Predictions of a model fitted to DFT (not calculations).

[ML-r2SCAN+rVV10 with HSE06 band edges] La2SiO5(100)/Ge(111) heterojunction: ΔE_v (La2SiO5 relative to Ge) = -3.51 eV
[ML-HSE06 hybrid DFT] CsTaUO6 (space group #74): predicted electronic band gap = 3.64 eV
[ML-r2SCAN+rVV10] 1L SnSe/TiN(110): work of adhesion W_adh for rigid separation = 3.06 J m-2
[ML-r2SCAN meta-GGA] La3BiO3 (space group #165), neutral vacant O site (Va_O), O-rich growth conditions: formation energy = 6.33 eV
[ML-r2SCAN meta-GGA] Os3IrZn4 (space group #187): predicted electronic band gap = 0.00 eV
[ML-r2SCAN+rVV10] C12H13CuNO3 (space group #2): effective hole mass = 15.9 m₀
[ML-r2SCAN meta-GGA] CaRh6SiBi3 (space group P-6m2): predicted electronic band gap = 0.00 eV
[ML-r2SCAN meta-GGA] iron-tungsten-boron glass (49 at.% Fe, 4 at.% W and 47 at.% B) (remark: a learned potential made the glass; the modulus is about 15% above a fully relaxed glass's): modulus of elasticity = 240 GPa
[ML-r2SCAN+rVV10 with HSE06 band edges] 1L BiOBr/Tl(10-10) (remark: this method failed a lab check): electron barrier height = -0.48 eV
[ML-r2SCAN+rVV10] melt-quenched amorphous B2O3-La2O3-Al2O3 (41 mol% La2O3 and 7 mol% Al2O3, balance B2O3) (remark: a learned potential made the glass): formation energy E_f = -3.21 eV/atom
[ML-r2SCAN meta-GGA] Ca2(O2)F2 (space group #64), (O_F + F_O) defect complex, charge: 0: defect formation energy E_form of a closely spaced antisite pair = 1.37 eV
[ML-r2SCAN+rVV10] Co2NiSi (110) surface (space group #98): work function = 4.69 eV
[ML-r2SCAN+rVV10 with HSE06 band edges] Ni(001) on La2SiO5(−101) (X1 oxyorthosilicate structure): electron barrier height = 2.73 eV
[ML-r2SCAN with HSE06 band edges] NaAlBr4 (space group #112), Br self-interstitial (Br_i) (remark: further charges may be stable): (0/−) level relative to the valence band maximum = 2.04 eV
[ML-r2SCAN meta-GGA] AlTaIr2 (space group #123): formation energy per atom = -0.83 eV/atom
[ML-r2SCAN+rVV10] Ta19.7Si11.6O61.1N7.6 glass (remark: a learned potential made the glass): modulus of elasticity = 90 GPa
[ML-r2SCAN meta-GGA] RbW6S12 (space group #2): formation energy per atom = -0.90 eV/atom
[ML-r2SCAN meta-GGA] Cu11Pd7Ba2 (space group C2/m), (201) surface: surface energy = 1.19 J m-2
[ML-r2SCAN+rVV10 with HSE06 band edges] 1L MoS2/Mg(0001) (remark: this method failed a lab check): electron barrier height = 0.39 eV
[ML-DFT (PBEsol)] Nb2NiSiC2 (space group #139): G-modulus = 126 GPa
[ML-r2SCAN meta-GGA] Ni3Ag (space group #221), (Ag_Ni + Ni_Ag) defect complex, charge: 0: defect formation energy E_form of a closely spaced antisite pair = -0.12 eV
[ML-r2SCAN+U] Cd2FeTa2O8 (space group #15) (remark: without LO-TO splitting): highest optical phonon frequency at Γ = 826 cm^-1
[ML-r2SCAN+rVV10 with HSE06 band edges] Ba3SiO5(112)/Ba2SnO4(001) heterojunction: ΔE_v (Ba3SiO5 relative to Ba2SnO4) = 0.98 eV
[ML-r2SCAN+rVV10 with HSE06 band edges] Lu2SiO5(11-1)/CaPdF6(01-12) heterojunction: ΔE_v (Lu2SiO5 relative to CaPdF6) = 2.14 eV